Machine-learning estimates, not calculations

| crystal | space group | system | functional | result |
|---|---|---|---|---|
| wurtzite AlN | - | B replacing an Al atom next to Cl substituting for N | ML-HSE06 | energy lowering upon pairing, B_Al(0) + Cl_N(0) → B_Al–Cl_N(0) 1.57 eV |
| wurtzite GaN | - | nearest-neighbour pair of Ag at a site normally held by Ga and substitutional Sc on the Ga site | surrogate HSE06 | complex binding energy, Ag_Ga(0) + Sc_Ga(0) → Ag_Ga–Sc_Ga(0) 0.08 eV |
| 4H-SiC | - | potassium substituting for silicon beside fluorine at a carbon site | ML-predicted HSE06 | pair binding energy (F_C(+1) + K_Si(-3) → F_C–K_Si(-2)) 4.2 eV |
| bixbyite Sc2O3 | - | Sn on Sc's site next to a vacancy of Sc | ML-estimated HSE06 | binding energy of the complex formed via Sn_Sc(-1) + v_Sc(-3) → Sn_Sc–v_Sc(-4) -0.42 eV |
| silicon | - | Au on Si's site next to Cr on Si's site | estimated HSE06 | reaction energy gain for Au_Si(-1) + Cr_Si(0) → Au_Si–Cr_Si(-1) 1.24 eV |
| ZnTe | F-43m | P on Te's site next to Ti on Zn's site | ML-estimated HSE06 | binding energy evaluated at mid-gap 0.25 eV |
| 2H-MoS2 | P63/mmc | Cl_i-K_i pair | surrogate HSE06 | fixed-charge binding energy for Cl_i(0) + K_i(+1) → Cl_i–K_i(+1) 0.2 eV |
| hexagonal La2O3 | - | Hf substituting for La next to K substituting for La | surrogate HSE06 | energy lowering upon pairing, Hf_La(+1) + K_La(-2) → Hf_La–K_La(-1) 0.55 eV |
| alpha-quartz SiO2 | - | one H atom in an interstitial position next to the V_O defect | ML-estimated HSE06 | defect-pair binding energy for v_O(0) + H_i(+1) → v_O–H_i(+1) 0.99 eV |
| 2H-WSe2 | - | nearest-neighbour pair of substitutional Cl on the Se site and substitutional F on the Se site | surrogate HSE06 | energy gain upon Cl_Se(+1) + F_Se(0) → Cl_Se–F_Se(+1) 0.34 eV |
| baddeleyite (ZrO2) | - | single B atom replacing Zr and substitutional Si on the Zr site on neighbouring sites | ML-HSE06 | binding energy (positive if they attract) (Fermi level at the conduction band's bottom) 0.35 eV |
| zinc-blende GaSb | F-43m | nearest-neighbour pair of an interstitial H atom and La substituting for Ga | ML-predicted HSE06 | complex binding energy for total charge -1 0.27 eV |